Values estimated by a neural network (not calculations):

Calculations on Fr2NaAmMgCl8 [Fm-3m] with ML-r²SCAN+rVV10 yield an estimated band gap E_g of 0.63 eV.
With ML-r²SCAN+rVV10 with HSE06 band edges, we obtain for Ba4As2O(001) contacted by NbRu(101) (remark: this method failed a lab check) an n-type Schottky barrier height of -0.05 eV.
Calculations on AlGaN (Al content 50%)/Mg0.0625Cd0.125Zn0.8125O, (0001) orientation, at the in-plane lattice constant of GaN with ML-HSE06 with spin–orbit coupling (remark: this method failed a lab check) yield a hole barrier from Al0.5Ga0.5N into Mg0.0625Cd0.125Zn0.8125O of -0.42 eV.
Calculations on a-Ta0.54Y0.38Ti0.08O2.08 with ML-r²SCAN with HSE06's shift (remark: a learned potential made the glass; this method failed a lab check) yield an estimated Tauc gap energy E_T of 4.66 eV.